{"compound": "BeAs2", "space_group": "C2/c, No. 15", "system": "Sn at the As position", "method": "ML-r²SCAN with HSE06 band edges", "remark": "further charges may be stable", "(0/-1) acceptor level above the valence band [eV]": 0.1}